Rough figures, taken from calculations and perturbed at random.

For Pbca PdS2(001) on Pm-3m TlBr(100), approximate r2SCAN+rVV10 with HSE06 band edges gives the VBM of the film relative to the substrate as -0.63 eV.
In this work, the complex binding energy (Fermi energy at the conduction band edge, energy cost of separating the pair) for a nearest-neighbor P(In)–Si(In) pair in ZB InP at the approximate DFT-HSE06 level is about 0.3 eV.
With the approximate DFT-HSE06 functional, the complex binding energy (neutral defects, energy cost of separating the pair) for a nearest-neighbor Al(Ga)–Ge(Ga) pair in monoclinic Ga2O3 works out to 0.32 eV.
The short answer is that the approximate DFT-HSE06 metastable donor level (1+/0) below E_c for Se on As's site next to Si on Ga's site in zinc-blende GaAs (F-43m) is 0.72 eV.
With exchange and correlation described by approximate DFT-r2SCAN, the highest transition state energy for dopant hopping for vacancy-mediated copper diffusion on the rhodium sublattice in cubic Rh (Fm-3m, cubic, fcc) is about 0.82 eV.
Note that the approximate DFT-HSE06 shift in band alignment of GaAs with respect to germanium for interstitial oxygen at the interface of GaAs grown on (110)-oriented germanium (impurity sheet density 1.46×10¹⁴ cm⁻²) is 0.06 eV.
This section concerns As migration by the vacancy mechanism in Si2N2O (Cmc21, orthorhombic, on N's site, paired with a vacancy of N, charge +1) (remark: The program warned of excitonic_instability at the lowest form or on the highest hop, so an electronic state may not be the lowest; At the highest saddle the closed shell isn't the lowest electronic state), whose highest transition state energy for dopant hopping in approximate DFT-r2SCAN is 3.84 eV.
Applied to vacancy-mediated silicon diffusion on the yttrium sublattice in cubic Y2O3 (Ia-3, cubic, bixbyite, charge state -2), approximate DFT-r2SCAN gives the 3D migration barrier as about 2.8 eV.
Entry for P for Si in plane 5 (site 1, with 4 Si as neighbours) at a contact of amorphous Co0.50Si0.50 on Si, sample 1: approximate r2SCAN (Ansatz, unrelaxed, k points: 4) energy of segregation from the bulk = -0.66 eV.
Result for the phosphorus atom replacing silicon at film site 8, with 4 titanium and 5 silicon neighbours, in wide sample 4 of an amorphous Ti0.50Si0.50 contact to silicon, approximate r2SCAN (VASP, relaxed, k points: 3) level, energy of segregation from the bulk: about -0.90 eV.
In approximate DFT-r2SCAN, the interface segregation energy with respect to a bulk-like site in In0.5Ga0.5As associated with germanium sitting on gallium or indium sites where the In0.5Ga0.5As layer meets the underlying InP(001) (impurity sheet density 0.72×10¹⁴ cm⁻²) is 0.14 eV.
Turning to the orthorhombic Ag2O3(110)/hexagonal CaAgAs(10-10) heterojunction, the approximate r2SCAN+rVV10 with HSE06 band edges CBM of the film relative to the substrate amounts to -0.51 eV.
For 1L-PtSe2 in contact with TaN(110) (remark: the sheet didn't stay whole), the approximate r2SCAN+rVV10 work per unit area to rigidly separate the interface is about 2.90 J/m².
